Estimates from a network trained on simulations for materials that may not exist.

[ML-HSE06 hybrid DFT] monoclinic Tl2ZnCl4(10-1) surface (#11), from the bulk band edges: ionization potential = 6.87 eV
[ML-HSE06 hybrid DFT] Ba3SrZn2Ge4O14 (I-4m2), (100) surface, from the bulk band edges: ionization potential = 7.61 eV